These calculated values have been blurred a little, so none is exact

approximate HSE06 predicts that Ca on the Ga sublattice as a nearest neighbour of substitutional Zn on the Ga site in wurtzite GaN [P63mc] (remark: the host may rearrange around Ca_Ga–Zn_Ga(+1)) has a transition level below conduction band (+1/-1) of 2.49 eV. approximate HSE06 predicts that a single In vacancy directly beside Zr substituting for In in bixbyite In2O3 (remark: Zr_In–v_In(+2) can rearrange into a lower defect; the host may rearrange around Zr_In–v_In(+2); v_In(+2) can rearrange into a lower defect; the host may rearrange around v_In(+2)) has a pair binding energy for a Fermi level at the host's own trapped hole's level of -0.06 eV. approximate HSE06 predicts that the C_N-V_N complex in BN [F-43m] (remark: C_N–v_N can rearrange into a lower defect) has a transition level above valence band (0/-1) of 5.26 eV. approximate HSE06 gives B on the Si site in beta-Si3N4 [P63/m] an energy of the 0/-1 transition above the valence band top of 1.19 eV. approximate HSE06 predicts that the nearest-neighbour configuration of the Ga_Al substitutional defect and the N-on-O substitution in α-Al2O3 has a transition level above valence band (+2/+1) of 0.69 eV. approximate HSE06 gives the Mg_Hf-N_O complex in monoclinic HfO2 [P21/c] a binding energy with pair and constituents neutral of 2.49 eV. approximate HSE06 predicts that Al on Si's site next to C on O's site in α-quartz SiO2 [P3221] (remark: Al_Si–C_O(0) has rearranged away from the named sites; Al_Si–C_O(-1) is lower with its parts further apart) has a transition level above valence band (0/-1) of 4.15 eV. approximate HSE06 predicts that an Al atom occupying a C site next to As replacing a C atom in diamond (remark: at or just beyond a band edge in HSE06) has an energy of the 0/-2 transition below the conduction band bottom of -0.22 eV. approximate HSE06 predicts that the nearest-neighbour pair of H at an interstitial site and F at a site normally held by O in cubic Sc2O3 [Ia-3] has a binding energy (attraction positive) for F_O(0) + H_i(-1) → F_O–H_i(-1) of 0.62 eV. approximate HSE06 predicts that the Y_Ca-H_i pair in CaF2 [Fm-3m] (remark: Y_Ca–H_i(+2) is lower with its parts further apart) has a transition level above valence band (+2/0) of 5.68 eV. approximate HSE06 predicts that interstitial Hf atoms, q = +4 in garnet Y3Al5O12 (remark: r2SCAN's barrier changed by -0.31 eV from the smaller supercell to the larger, so it may not be converged in the cell's size; In r2SCAN a form with the displaced host atom further from the guest, or the host further rearranged, lies up to 0.2 eV below the lowest compact form) has a diffusion barrier (in all three dimensions) of 1.97 eV. approximate HSE06 predicts that the Se-on-Si substitution immediately neighbouring Au occupying one Si site in diamond cubic Si [Fd-3m] has an energy released by the reaction Au_Si(0) + Se_Si(+1) → Au_Si–Se_Si(+1) of 1.64 eV. approximate HSE06 gives the P_Si-Sb_Si pair in zinc-blende SiGe [F-43m] (an ordered alloy) (remark: P_Si(+1) can rearrange into a lower defect) a binding energy (positive if they attract) (Fermi level at the valence band's top) of -0.53 eV. approximate r2SCAN gives interstitial He atoms in charge state 0 in YF3 [Pnma] (orthorhombic) a long-range migration barrier (along [0 1 0]) of 0.93 eV. approximate HSE06 predicts that a nearest-neighbor pair of a C_O substitution and C replacing an O atom in monoclinic ZrO2 (remark: a level of C_O–C_O may be missing) has a binding energy (positive if they attract) (C_O(+1) + C_O(+3) → C_O–C_O(+4)) of 4.34 eV. approximate HSE06 predicts that a nearest-neighbor pair of the Al vacancy and a Zn atom occupying an Al site in wurtzite AlN (remark: Zn_Al–v_Al(-4) may not be converged; Zn_Al–v_Al can rearrange into a lower defect) has a E(-3/-4) − E_VBM of 3.52 eV.